Rough figures, taken from calculations and perturbed at random.

The approximate r²SCAN+rVV10 with HSE06 band edges data give the valence band offset ΔEv (positive if lower in YScO₃) for the Ga₂Te₅(101)/YScO₃(100) interface as 2.6 eV.
Approximate HSE06 | a nearest-neighbor Cuᵢ–S_O pair in monoclinic HfO₂ (#14) (remark: a level of S_O–Cu_i may be missing) | Eb (S_O⁰ + Cuᵢ⁻ -> (S_O–Cuᵢ)⁻, positive means attraction) | 1.02 eV
Next is Sn in place of Al, Ga or In at the interface of In0.5Al0.5P on In0.5Ga0.5P(001) (0.78×10¹⁴ per cm²), where approximate r2SCAN puts the segregation energy from bulk In₀.₅Al₀.₅P at about 0.0 eV.
With the approximate HSE06 functional, the conduction band offset ΔEc (positive if lower in In₀.₅Ga₀.₅As) for the interface of In₀.₅Al₀.₅As grown on (001) In₀.₅Ga₀.₅As works out to 0.62 eV.
The value we adopt for the approximate HSE06 + spin-orbit coupling conduction band offset ΔEc (positive if lower in In₀.₅Al₀.₃₁₂₅Ga₀.₁₈₇₅As) of an In₀.₅Al₀.₃₁₂₅Ga₀.₁₈₇₅As/In₀.₃₁₂₅Ga₀.₆₈₇₅As₀.₉₃₇₅Sb₀.₀₆₂₅ heterostructure (substrate: InP(110)) is about -0.17 eV.
For the change in n-type Schottky barrier height for a-Ti₀.₃₃Si₀.₆₇/Si interface model 4 with In_Si in plane 5 (site 4, 4 Si in the first shell), the approximate r²SCAN (VASP, relaxed) value is 0.61 eV.
The Eb (neutral pair from neutral constituents, positive means attraction) for Li on Ga's site next to interstitial Li in wurtzite GaN (P63mc), according to approximate HSE06, is 3.6 eV.
The Eb (neutral pair from neutral constituents, positive means attraction) that approximate HSE06 assigns to a nearest-neighbor Si_Al–Hf_Al pair in AlN is 0.67 eV.
At the approximate HSE06 + spin-orbit coupling level, the conduction band offset ΔEc (positive if lower in GaAs) for a GaAs/Al₀.₃₇₅Ga₀.₆₂₅As₀.₇₅P₀.₂₅ heterostructure (substrate: GaAs(001)) is about 0.30 eV.
Evaluating the segregation energy from bulk AlAs for Se in place of As at the interface of AlAs on GaAs(001) (1.56×10¹⁴ per cm²) with approximate HSE06 gives about -0.02 eV.
Checked the approximate r²SCAN+rVV10 with HSE06 band edges valence band offset ΔEv (positive if lower in SrTiO₃) for the GdScO₃(100)/SrTiO₃(110) interface (remark: 4f levels left out) and got about -0.22 eV.
The value we adopt for the approximate r2SCAN unrelaxed interfacial separation energy per unit area of crystalline Ir3Ti on amorphous HfO2 with 4.5 O/nm² between them (remark: a learned potential made the glass) is about 2.9 J m-2.
We consider a nearest-neighbor F_O–C_O pair in baddeleyite-type HfO₂, for which the approximate HSE06 metastable charge-state transition level (+/0) under the CBM is 3.2 eV.
With approximate r2SCAN, the segregation energy from bulk In₀.₅Al₀.₅As for substitutional Sc on the Al, Ga or In site at the In₀.₅Al₀.₅As/In₀.₅Ga₀.₅As(001) heterointerface (1.44×10¹⁴ per cm²) is -0.03 eV.
At the approximate HSE06 level, the charge-state transition level (+/-) under the CBM for a nearest-neighbor Naᵢ–C_Si pair in Si (remark: the host may rearrange around C_Si–Na_i(-1)) is about 0.25 eV.
Within approximate r²SCAN with HSE06 band edges, the Schottky barrier to the valence band for a film of C₄₉-TiSi₂ on ZnSe(001) (remark: this method failed a lab check: a barrier's change between two contacts on one III–V crystal; this method failed a lab check: a barrier's change between two nitrides or other such compounds on Si or Ge) comes to 1.33 eV.
